ML-DFT (r2SCAN) gives non-crystalline S39Sb33Se20Nb8 (remark: a learned potential made the glass) a static k value of 23.2.

ML-r2SCAN+rVV10 predicts that the cubic MgPb3Se4 (310) surface [#221] has a surface energy σ of 0.39 J m-2.

ML-RPBE predicts that the orthorhombic GaDyO3 (100) surface [#62] has a N adsorption energy (RPBE) of 2.21 eV.

ML-DFT (r2SCAN) predicts that amorphous SiO2/HfO2 with an oxide layer of 50% Tc and 50% Ti (remark: a learned potential made the glass; this method failed a lab check; the HfO2 is largely crystalline) has a Vth change of -0.215 V.